Estimated by a model fitted to DFT

We ran estimated hybrid DFT (HSE06) on Ta migration by the vacancy mechanism in SiC (F-43m) (3C, on C's site, paired with a vacancy of C, charge -1) and found that its migration barrier is 5.29 eV.